formula	space group	case	theory	remark	(+/0) defect level above the top of the valence band [eV]
Be2GeSiAs4	I-4	P on Si's site	ML-r2SCAN+rVV10 with HSE06 band edges	further charges may be stable	1.13
In1 La1 Se3	Cmcm, No. 63	interstitial In (In_i)	ML-r2SCAN+rVV10 with HSE06 band edges	further charges may be stable	0.89
Mg4Te3Se	Pmn21	Co on Mg's site	ML-r2SCAN+rVV10 with HSE06 band edges	further charges may be stable	0.27
B1 Ga1 Li2 O4	I-4, No. 82	interstitial O (O_i)	ML-r2SCAN with HSE06 band edges	further charges may be stable	1.26
Te2SeO7	Pmn21	F on Te's site	ML-HSE06	further charges may be stable	1.31
ordered Mg0.5Cd0.5O	Cm, No. 8	Mg-site vanadium	ML-HSE06	further charges may be stable	2.49
O4 Sb2 Zn1	P4_2/mbc, No. 135	O-site Cl (ClO)	ML-r2SCAN with HSE06 band edges	further charges may be stable	3.14
Be4 Na1 P3	Cmcm, No. 63	interstitial Be (Be_i)	ML-r2SCAN with HSE06 band edges	further charges may be stable	1.38
GaInP2	I-42d	P on In's site	ML-r2SCAN with HSE06 band edges	further charges may be stable	1.13
Ba1 C3 Sr1	P2_1/m, No. 11	interstitial C (C_i)	ML-HSE06	further charges may be stable	0.69
Ni1 Sb1 Sc1	F-43m, No. 216	Sb-site W (WSb)	ML-HSE06	further charges may be stable	0.08
Cs1 Ga1 P2	P2_1/c, No. 14	interstitial Cs (Cs_i)	ML-r2SCAN with HSE06 band edges	further charges may be stable	1.77
Be1 S2 Zn1	Pmc2_1, No. 26	S-on-Be antisite defect (SBe)	ML-HSE06	further charges may be stable	0.85
CaMoO4	I41/a	interstitial Mo	ML-HSE06	further charges may be stable	3.80
Ge1 S2	P4_2/nmc, No. 137	S-site Ni (NiS)	ML-DD-RSH-CAM	further charges may be stable	1.11
Gd1 In3 O6	Pcca, No. 54	interstitial Gd (Gd_i)	ML-r2SCAN with HSE06 band edges	further charges may be stable	3.13